A machine-learned model estimated all of the following values to approximate the stated functional; they are not calculations or measurements. Some random noise has been added.

The ML-HSE06 value of the pair stabilization energy (energy saved by combining two neutral defects into a neutral complex) for a pair of adjacent defects in Ge comprising the H_Ge substitutional defect and Ti on a host lattice site is 1.88 eV.
[ML-HSE06] The cumulative binding energy for the SeN3V complex in Ge (Fd-3m) (remark: all defects neutral) is about 7.89 eV.
Entry for Mo at an interstitial site held at a single S4V defect in Si: ML-HSE06 trap binding energy (last interstitial only, all species neutral, positive if trapped) = 0.38 eV.
If you need the pair binding energy (energy of the isolated neutral defects minus that of the neutral pair) for the Pt_i defect immediately neighbouring a single Ga atom replacing Si in Si, ML-HSE06 gives 1.52 eV.
In this work, the total association energy (energy released when the vacancy and all dopants come together, all species neutral) for the In2Mg2V cluster in silicon at the ML-HSE06 level is about 6.6 eV.
For the defect-defect binding energy of SiGe, ordered as zinc blende (the real alloy is random) with Se on the Ge sublattice sitting right next to one Cd atom in place of a host Si atom (remark: all defects neutral), ML-HSE06 yields 2.1 eV.
The ML-HSE06 capture energy (drop in energy on adding one neutral interstitial to the neutral cluster) for a vacancy whose nearest neighbours include four Se in Si after capturing an extra Ni atom between lattice sites is 0.86 eV.
Note on the B interstitial next to the Be-on-Si substitution in SiGe, ordered as zinc blende (the real alloy is random): defect binding energy (pair and separate parts all uncharged, positive means bound) with ML-HSE06 is 1.9 eV.
ML-HSE06 puts the pair binding energy (neutral charge states, negative if unbound) for SiGe, ordered as zinc blende (the real alloy is random) with Co at a site normally held by Si sitting right next to the Sc interstitial at 2.4 eV.
ML-HSE06 | the nearest-neighbour pair of interstitial Cu and a single Nb atom replacing Ge in Ge | association energy (energy released on pairing, with all species neutral) | about 2.03 eV
The ML-HSE06 prediction for the binding energy (energy released when two neutral defects form a neutral pair) of a substitutional Re atom with an interstitial Cu atom as its nearest neighbour in Si is about 1.5 eV.
ML-HSE06 stepwise interstitial binding energy for an extra Zn atom between lattice sites held at the vacancy-dopant cluster SV in germanium (remark: all defects neutral): 4.35 eV.
Using ML-HSE06, we find that the binding energy (energy released when two neutral defects form a neutral pair) for substitutional Ca on the Si site immediately neighbouring a single Sb atom replacing Ge in SiGe (F-43m) is 1.9 eV.
Going by ML-HSE06, the pair binding energy for the nearest-neighbour pair of Bi occupying one Ge site and Fe substituting for Ge in Ge (remark: all defects neutral) should be 1.5 eV.
Going by ML-HSE06, the binding energy (cost of moving the two defects far apart, all species neutral) for the Zr interstitial as a nearest neighbour of a single Pd interstitial in Ge should be 1.0 eV.
At the ML-HSE06 level, the association energy (energy released on pairing, with all species neutral) for germanium with the Zr-on-Ge substitution sitting right next to the Ni interstitial is 2.49 eV.
The ML-HSE06 pairwise binding energy for Na at a site normally held by Ge and Sn at a site normally held by Ge side by side in SiGe (F-43m) (remark: all defects neutral) is 0.06 eV.
We report the ML-HSE06 pair binding strength (energy by which the neutral pair lies below its separate neutral constituents) for a defect pair in Ge with a substitutional Pt atom next to one B atom in an interstitial position as 2.1 eV.
